Machine-learning estimates for possibly hypothetical materials (not calculations):

When a BaPd(010) (Cmcm) contact on SrZrO3(100) (Pm-3m) is calculated with ML-r2SCAN+rVV10 with HSE06 band edges (remark: this method failed a lab check), the Schottky barrier height for electrons is 0.74 eV. We ran ML-r2SCAN+rVV10 with HSE06 band edges on Im-3m K(110) on P-1 HfZrO4(110) [baddeleyite (110)] (remark: this method failed a lab check) and found that its Schottky barrier height for electrons is 0.80 eV. We ran ML-r2SCAN+rVV10 with HSE06 band edges on a NbAs(001) (I41md) contact on SrH2(100) (Pnma) (remark: this method failed a lab check) and found that its Schottky barrier height for electrons is 1.23 eV. We ran ML-r2SCAN+rVV10 with HSE06 band edges on Pbcn W2C(010) on P4/nmm LaSF(001) (remark: this method failed a lab check) and found that its Schottky barrier height for electrons is -0.11 eV. We ran ML-r2SCAN+rVV10 with HSE06 band edges on a Hf3Al3C5(0001) (P63/mmc) contact on RbF(100) (Fm-3m) (remark: this method failed a lab check) and found that its Schottky barrier height for electrons is 0.46 eV. When Fm-3m ErAs(100) on P63/mmc TlInS2(0001) is calculated with ML-r2SCAN+rVV10 with HSE06 band edges (remark: this method failed a lab check; 4f levels left out), the Schottky barrier height for electrons is 0.38 eV. When Fm-3m Co2MnSi(110) on I4/mmm Ba2PbO4(112) is calculated with ML-r2SCAN+rVV10 with HSE06 band edges (remark: this method failed a lab check), the Schottky barrier height for electrons is -0.17 eV. When Pm-3n V3Ge(100) on I-42m NiSi3P4(100) is calculated with ML-r2SCAN+rVV10 with HSE06 band edges (remark: this method failed a lab check), the Schottky barrier height for electrons is 0.53 eV. When P63/mmc Ru(0001) on Ibam SiSe2(100) is calculated with ML-r2SCAN+rVV10 with HSE06 band edges (remark: this method failed a lab check), the Schottky barrier height for electrons is 1.04 eV. We ran ML-r2SCAN+rVV10 with HSE06 band edges on a MoTe2(001) (P21/m) contact on ScNbO4(010) (P2/c) (remark: this method failed a lab check) and found that its Schottky barrier height for electrons is 2.10 eV. When P6/mmm NbAu2(10-10) on I41/amd YVO4(110) is calculated with ML-r2SCAN+rVV10 with HSE06 band edges (remark: this method failed a lab check), the Schottky barrier height for electrons is 0.40 eV. When a LaGa2(10-11) (P6/mmm) contact on Sb2S3(100) (Pnma) is calculated with ML-r2SCAN+rVV10 with HSE06 band edges (remark: this method failed a lab check), the Schottky barrier height for electrons is 0.38 eV. When a TmAu(110) (Pm-3m) contact on CdS(10-10) (P63mc) is calculated with ML-r2SCAN+rVV10 with HSE06 band edges (remark: this method failed a lab check; 4f levels left out), the Schottky barrier height for electrons is 0.00 eV. When a ScSe(100) (Fm-3m) contact on TiPtSn(110) (F-43m) is calculated with ML-r2SCAN+rVV10 with HSE06 band edges (remark: this method failed a lab check), the Schottky barrier height for electrons is 0.80 eV. We ran ML-r2SCAN+rVV10 with HSE06 band edges on a HfMo2(100) (Fd-3m) contact on MnO(100) (Fm-3m) (remark: this method failed a lab check) and found that its Schottky barrier height for electrons is 1.13 eV. When a ZrN(100) (Fm-3m) contact on KDyS2(0001) (R-3m) is calculated with ML-r2SCAN+rVV10 with HSE06 band edges (remark: this method failed a lab check; 4f levels left out), the Schottky barrier height for electrons is 2.27 eV. When a HfB2(0001) (P6/mmm) contact on SrMoO4(001) (I41/a) is calculated with ML-r2SCAN+rVV10 with HSE06 band edges (remark: this method failed a lab check), the Schottky barrier height for electrons is 0.52 eV. When I4/mmm TiAl3(101) on Pbca PdSe2(001) is calculated with ML-r2SCAN+rVV10 with HSE06 band edges (remark: this method failed a lab check), the Schottky barrier height for electrons is 0.37 eV. We ran ML-r2SCAN+rVV10 with HSE06 band edges on an Al(100) (Fm-3m) contact on Bi2OS2(001) (P4/nmm) (remark: this method failed a lab check) and found that its Schottky barrier height for electrons is -0.43 eV. When a ScAl3(100) (Pm-3m) contact on ZnTe(100) (F-43m), lattice match 2 is calculated with ML-r2SCAN+rVV10 with HSE06 band edges (remark: this method failed a lab check), the Schottky barrier height for electrons is 1.29 eV. We ran ML-r2SCAN+rVV10 with HSE06 band edges on a Be(0001) (P63/mmc) contact on Y2MoO6(100) (C2/c) (remark: this method failed a lab check) and found that its Schottky barrier height for electrons is 0.47 eV. We ran ML-r2SCAN+rVV10 with HSE06 band edges on an Au(110) (Fm-3m) contact on BaGeO3(001) (P212121) (remark: this method failed a lab check) and found that its Schottky barrier height for electrons is 2.19 eV. We ran ML-r2SCAN+rVV10 with HSE06 band edges on a HfIr3(111) (Pm-3m) contact on SrO(100) (Fm-3m) (remark: this method failed a lab check) and found that its Schottky barrier height for electrons is 1.66 eV. We ran ML-r2SCAN+rVV10 with HSE06 band edges on a SrRuO3(010) (Pnma) contact on AgBr(100) (Fm-3m) (remark: this method failed a lab check) and found that its Schottky barrier height for electrons is 0.71 eV. We ran ML-r2SCAN+rVV10 with HSE06 band edges on a Th(100) (Fm-3m) contact on Ga2S3(010) (Cc) (remark: this method failed a lab check) and found that its Schottky barrier height for electrons is 1.05 eV. When an Ir(100) (Fm-3m) contact on BaSnO3(100) (Pm-3m) is calculated with ML-r2SCAN+rVV10 with HSE06 band edges (remark: this method failed a lab check), the Schottky barrier height for electrons is 0.08 eV. When Fm-3m Cu(110) on Pnma BaCu2Se2(001) is calculated with ML-r2SCAN+rVV10 with HSE06 band edges (remark: this method failed a lab check), the Schottky barrier height for electrons is 1.14 eV. When a LaTe(100) (Fm-3m) contact on Lu2Ti2O7(100) (Fd-3m) is calculated with ML-r2SCAN+rVV10 with HSE06 band edges (remark: this method failed a lab check), the Schottky barrier height for electrons is 0.41 eV. When an IrO2(110) (P42/mnm) contact on Ba3As14(001) (P21/c) is calculated with ML-r2SCAN+rVV10 with HSE06 band edges (remark: this method failed a lab check), the Schottky barrier height for electrons is 1.02 eV. When a NiSi2(111) (Fm-3m) contact on Cu2ZnGeTe4(001) (I-4) is calculated with ML-r2SCAN+rVV10 with HSE06 band edges (remark: this method failed a lab check), the Schottky barrier height for electrons is 0.06 eV. We ran ML-r2SCAN+rVV10 with HSE06 band edges on a Sb(0001) (R-3m) contact on CaMg2Sb2(0001) (P-3m1) (remark: this method failed a lab check) and found that its Schottky barrier height for electrons is 1.23 eV. We ran ML-r2SCAN+rVV10 with HSE06 band edges on a NbIr3(100) (Pm-3m) contact on BAs(111)B (F-43m) (remark: this method failed a lab check) and found that its Schottky barrier height for electrons is 1.33 eV.